Estimates, from a fitted model

compound | ML-estimated Debye characteristic temperature [kelvins]
Te3Pb5 is 139
La3Ge7Pd0.1Au1.79 is 267
ErN2P2 is 464
Cu3KO12Ru4 is 510
SrGaAgAs2 is 246
RbSbO3 is 340
Ti1.4Zr0.6FeO5 is 536
Sr3VIrSe2O11 is 315